Estimates, from a fitted model

# ML-estimated volume per atom [Å³]; ML-estimated melting point [kelvins]; ML-estimated highest zone-centre phonon frequency [cm^-1]; ML-estimated bulk modulus K [GPa]
rhombohedral RbSmTe$_{2}$ (R$\bar{3}$m, #166) is 38, 1537, 140, 28.3
CsGa(TiO$_{4}$)$_{2}$ is 15.2, 1342, 968, 70
LuTe$_{2}$ is 28, 1612, 155, 61
Gd$_{0.64}$Y$_{0.36}$Ni$_{3}$ is 14.6, 1610, 282, 129
Na$_{2}$PbV$_{3}$O$_{9}$ is 14.0, 1065, 923, 48.8
In7Ta3 is 22, 1366, 204, 95
Ca$_{3}$Bi$_{2}$O$_{6}$ is 16.0, 1542, 614, 59
YNiN$_{3}$ is 11.3, 1472, 997, 146